Machine-learning estimates, not calculations

- P6/mmm ThIr5(10-10) on P-3m1 CaZn2As2(10-11): estimated r2SCAN+rVV10 (remark: this method failed a lab check: work of separation) W_sep 2.04 J m-2
- R-3m GeSb2Te4(0001) on P21/c Ba2Bi2O5(10-1): estimated r2SCAN+rVV10 W_sep 0.3 J m-2
- R-3 CaSnO3(10-14) on Fm-3m Rb2Se(110): estimated r2SCAN+rVV10 W_sep 0.88 J m-2
- P42/mnm MnF2(110) on P-3m1 MgBr2(0001): estimated r2SCAN+rVV10 W_sep 0.21 J m-2
- orthorhombic Co2Si(100)/trigonal CaMg2N2(10-11) stack: estimated r2SCAN+rVV10 (remark: this method failed a lab check: work of separation) W_sep 2.58 J m-2
- Pnnm NiSb2(010) on R-3m CdCN2(01-12): estimated r2SCAN+rVV10 (remark: this method failed a lab check: work of separation) W_sep 0.45 J m-2
- I41md NbP(101) on Cmcm BaPd(111): estimated r2SCAN+rVV10 W_sep 2.51 J m-2
- C2/m Ni3Sn4(001) on R32 Ni3Se2(01-12): estimated r2SCAN+rVV10 W_sep 1.35 J m-2
- cubic ErAuSn(110)/monoclinic La2SiO5(010) stack: estimated r2SCAN+rVV10 W_sep 1.45 J m-2
- tetragonal CuGaS2(110)/cubic La2Zr2O7(110) stack: estimated r2SCAN+rVV10 W_sep 0.8 J m-2
- tetragonal W2B(101)/orthorhombic ZnCl2(010) stack: estimated r2SCAN+rVV10 (remark: this method failed a lab check: work of separation) W_sep 1.59 J m-2
- cubic ThN(100)/triclinic Nb2Se9(001) stack: estimated r2SCAN+rVV10 (remark: this method failed a lab check: work of separation) W_sep 2.04 J m-2
- tetragonal TaRu(101)/cubic PrHg(110) stack: estimated r2SCAN+rVV10 W_sep 2.82 J m-2
- I4/mmm TaNi2(001) on R-3m HgIn(10-14): estimated r2SCAN+rVV10 W_sep 2.94 J m-2
- tetragonal Ti5Si4(001)/hexagonal TiSe(10-10) stack: estimated r2SCAN+rVV10 W_sep 2.4 J m-2
- cubic VRh3(110)/orthorhombic Zr2Se(100) stack: estimated r2SCAN+rVV10 W_sep 3.09 J m-2